Neural-network predictions (not calculations).

Calculations on TaS2/MoSi2N4 monolayer with ML-r²SCAN+rVV10 yield a unrelaxed work of separation of 0.32 J/m².
Calculations on IrO2(110)/InSe monolayer with ML-r²SCAN+rVV10 yield a unrelaxed work of separation of 0.65 J/m².
With ML-r²SCAN+rVV10, we obtain for monolayer PtSe2 on Co(0001) a unrelaxed work of separation of 1.48 J/m².
Calculations on Cr(100)/WS2 monolayer with ML-r²SCAN+rVV10 yield a unrelaxed work of separation of 2.28 J/m².
With ML-r²SCAN+rVV10, we obtain for Ag(100)/WSSe monolayer (Se side down) a unrelaxed work of separation of 0.66 J/m².
Calculations on RuO2(110)/PdS2 monolayer with ML-r²SCAN+rVV10 yield a unrelaxed work of separation of 0.50 J/m².
Calculations on PdTe2/WSSe monolayer (Se side down) with ML-r²SCAN+rVV10 yield a unrelaxed work of separation of 0.29 J/m².
With ML-r²SCAN+rVV10, we obtain for Zn(10-10)/phosphorene monolayer a unrelaxed work of separation of 0.51 J/m².
With ML-r²SCAN+rVV10, we obtain for monolayer SnSe on PdBi2 a unrelaxed work of separation of 0.46 J/m².
With ML-r²SCAN+rVV10, we obtain for ZrC(100)/GaS monolayer a unrelaxed work of separation of 0.50 J/m².
Calculations on monolayer SnS2 on Cu(111) with ML-r²SCAN+rVV10 yield a unrelaxed work of separation of 1.96 J/m².
Calculations on Tl(0001)/ZrSe2 monolayer with ML-r²SCAN+rVV10 yield a unrelaxed work of separation of 0.62 J/m².
With ML-r²SCAN+rVV10, we obtain for AuAl2(111)/PtS2 monolayer a unrelaxed work of separation of 1.14 J/m².
With ML-r²SCAN+rVV10, we obtain for HfSiS/ZrS3 monolayer a unrelaxed work of separation of 0.31 J/m².
Calculations on Bi(01-12)/Sb2Te3 monolayer with ML-r²SCAN+rVV10 yield a unrelaxed work of separation of 0.36 J/m².
Calculations on W(100)/WSi2N4 monolayer with ML-r²SCAN+rVV10 yield a unrelaxed work of separation of 1.07 J/m².
With ML-r²SCAN+rVV10, we obtain for Bi(0001)/HfS2 monolayer a unrelaxed work of separation of 0.29 J/m².
Calculations on Zr(10-10)/GeS monolayer with ML-r²SCAN+rVV10 yield a unrelaxed work of separation of 5.66 J/m².
Calculations on TiN(100)/MoSe2 monolayer with ML-r²SCAN+rVV10 yield a unrelaxed work of separation of 0.73 J/m².
Calculations on monolayer Bi2Se3 on Al(110) with ML-r²SCAN+rVV10 yield a unrelaxed work of separation of 1.12 J/m².
With ML-r²SCAN+rVV10, we obtain for Cu(110)/PbI2 monolayer a unrelaxed work of separation of 0.52 J/m².
Calculations on monolayer ZrSe2 on As(01-12) with ML-r²SCAN+rVV10 yield a unrelaxed work of separation of 0.35 J/m².
Calculations on monolayer PtS2 on TiSe2 with ML-r²SCAN+rVV10 yield a unrelaxed work of separation of 0.29 J/m².
With ML-r²SCAN+rVV10, we obtain for monolayer ZrNCl on Ni(111) a unrelaxed work of separation of 0.39 J/m².